Crystal, Method, Contact potential difference [eV]
body-centered cubic Na(111)/tetragonal YSi₂(103) stack, ML-r2SCAN+rVV10, -1.59
Fm-3m ScAs(100) on Fm-3m Ir(111), ML-r2SCAN+rVV10, -1.28
"hexagonal Ti₂AlC(0001)/hexagonal Pt₂Si₃(0001) stack, fit 2", ML-r2SCAN+rVV10, 0.32
C2/m TaSb2(001) on I4/mcm Ir3Si(101), ML-r2SCAN+rVV10, -1.50